Estimated by a model fitted to DFT

According to ML-HSE06, substitutional Sc on the Si sublattice paired with a vacancy on the Si site in low quartz (SiO2) has a complex binding energy for total charge -3 of 0.28 eV.